Learned estimates of DFT results for real and hypothetical materials:

## BaAg2CrS4 (I222), substitutional O on the S site (O_S), in the growth that favours it most
ML-r²SCAN+rVV10 with HSE06 band edges results
remark: further charges may be stable
formation energy with Fermi level in mid gap: 1.08 eV

## GaAs (F-43m), interstitial Ga, in the growth that favours it most
ML-r²SCAN+rVV10 with HSE06 band edges results
remark: further charges may be stable
formation energy with Fermi level in mid gap: 2.71 eV

## GaAlAsP (R3m), substitutional Cu on the Al site (Cu_Al)
an ML model of the study of a defect (r²SCAN, against HSE06's band edges, with one trapped carrier's self-interaction removed) results
remark: further charges may be stable
defect's formation energy in mid-gap, under the growth that favours it: 0.99 eV

## GeO2 (Pbcn), substitutional Cl on the O site (Cl_O), in the growth that favours it most
ML-r²SCAN with HSE06 band edges results
remark: further charges may be stable
formation energy with Fermi level in mid gap: 2.77 eV